Surrogate-model predictions

ML-HSE06 predicts that As on Si's site next to interstitial Be in 4H-SiC has a reaction energy gain for As_Si(+1) + Be_i(+2) → As_Si–Be_i(+3) of -1.09 eV.
ML-r2SCAN gives the Br_O–V_O complex carrying total charge -1 in Al2O3 [R-3c] (corundum) a long-range migration barrier of 5.25 eV.
ML-HSE06 gives N at an interstitial site adjacent to an interstitial Li atom in monoclinic HfO2 (remark: shallow levels aren't counted) a transition level above valence band (+4/+3) of 0.96 eV.
ML-HSE06 gives a nearest-neighbor pair of an extra, interstitial copper atom and platinum on the silicon site in diamond cubic Si a binding energy when E_F lies at the valence band's top of 0.05 eV.
ML-estimated HSE06 gives a Sr atom occupying a Zr site next to substitutional Sr on the Zr sublattice in Hf0.5Zr0.5O2 in hafnia's polar orthorhombic form, with Hf and Zr in alternate (001) planes (remark: shallow levels aren't counted) a CBM-referenced depth of ε(+1/0) of 4.92 eV.
ML-HSE06 predicts that the S_O-F_i pair in low quartz (SiO2) (remark: shallow levels aren't counted) has an energy of the +2/+1 transition above the valence band top of 0.43 eV.